Surrogate-model predictions

Task: estimate the ML-predicted HSE06 result for the Ga–Mo complex (Ga_{i}–Mo_{Ga}) in beta-gallium oxide [#12] (remark: shallow levels aren't counted).
Answer: (+2/+1) thermodynamic transition level above the valence band edge 3.64 eV

Task: estimate the estimated HSE06 result for the C–Sc complex (C_{i}–Sc_{C}) in cubic diamond (carbon).
Answer: association energy (positive = bound) for Sc_{C}^-1 + C_{i}^-1 → (Sc_{C}–C_{i})^-2 2.04 eV

Task: estimate the ML-HSE06 result for the La–F complex (La_{Hf}–F_{O}) in monoclinic hafnium oxide.
Answer: association energy (positive = bound) for Fermi level at the host's own trapped hole's level 0.08 eV

Task: estimate the ML-predicted HSE06 result for the C–Fe complex (C_{i}–Fe_{Al}) in AlN (aluminum nitride) (remark: shallow levels aren't counted).
Answer: (-1/-2) thermodynamic transition level above the valence band edge 4.3 eV

Q: What does ML-predicted HSE06 give for the C–Pd complex (C_{i}–Pd_{Si}) in Si (silicon)?
A: The association energy (positive = bound) for n-type limit, E_F = E_c is 1.58 eV.

Q: What does surrogate HSE06 give for the Ni–Y complex (Ni_{i}–Y_{Ca}) in fluorite calcium fluoride (remark: shallow levels aren't counted)?
A: The (+2/+1) thermodynamic transition level above the valence band edge is 4.64 eV.

Task: estimate the ML-estimated r2SCAN result for Nb migration by the interstitial mechanism in Al2O3 [C2/m] (θ-phase, charge +2).
Answer: migration barrier 1.32 eV

Task: estimate the estimated HSE06 result for Ba on Si's site next to In on Hf's site in HfSiO4 [I41/amd].
Answer: association energy (positive = bound) for Ba_{Si}^0 + In_{Hf}^-1 → (Ba_{Si}–In_{Hf})^-1 0.62 eV

Task: estimate the ML-predicted r2SCAN result for vacancy-assisted diffusion of substitutional Mn on Y sites in bixbyite yttrium oxide (q=-4).
Answer: migration barrier 2.21 eV

Q: What does ML-estimated HSE06 give for a vacancy of O next to interstitial Cu in alpha-quartz SiO2 [P3221] (remark: shallow levels aren't counted)?
A: The (+3/+1) thermodynamic transition level below the conduction band edge is 6.48 eV.

Task: estimate the ML-HSE06 result for the Te–Cl complex (Te_{O}–Cl_{O}) in baddeleyite (zirconia).
Answer: association energy (positive = bound) for Cl_{O}^+1 + Te_{O}^+2 → (Cl_{O}–Te_{O})^+3 0.43 eV

Task: estimate the ML-predicted HSE06 result for the Li–Al complex (Li_{i}–Al_{Ti}) in rutile titanium dioxide (remark: shallow levels aren't counted).
Answer: (+1/0) thermodynamic transition level above the valence band edge 0.35 eV

Q: What does ML-predicted HSE06 give for the Na–Ge complex (Na_{Sr}–Ge_{Sr}) in antiferrodistortive strontium titanate?
A: The association energy (positive = bound) for Ge_{Sr}^0 + Na_{Sr}^-1 → (Ge_{Sr}–Na_{Sr})^-1 is -0.04 eV.

Task: estimate the ML-predicted HSE06 result for the S–P complex (S_{O}–P_{O}) in alpha-tin monoxide.
Answer: association energy (positive = bound) for P_{O}^-1 + S_{O}^0 + 2 h⁺ → (P_{O}–S_{O})^+1 0.56 eV

Q: What does estimated HSE06 give for the O–Ge complex (O_{i}–Ge_{Mg}) in MgO (magnesium oxide)?
A: The association energy (positive = bound) for neutral defects is 1.98 eV.

Q: What does ML-predicted HSE06 give for B on Si's site next to Bi on Si's site in 3C-SiC [F-43m]?
A: The association energy (positive = bound) for B_{Si}^-1 + Bi_{Si}^+1 → (B_{Si}–Bi_{Si})^0 is 0.69 eV.